## V12RhGe3 (Pmmm)
ML-DFT-r2SCAN results
cohesive energy with spin-orbit coupling: 4.92 eV/atom

## rhombohedral Hf<sub>5</sub>Nb<sub>5</sub>Ga<sub>2</sub> (R3m)
ML-DFT-r2SCAN results
cohesive energy with spin-orbit coupling: 5.78 eV/atom

## VSiNiRu (P4/nmm)
ML-DFT-r2SCAN results
cohesive energy with spin-orbit coupling: 5.44 eV/atom

## hexagonal HfZn<sub>2</sub> (P6<sub>3</sub>/mmc)
ML-DFT-r2SCAN results
cohesive energy with spin-orbit coupling: 3.26 eV/atom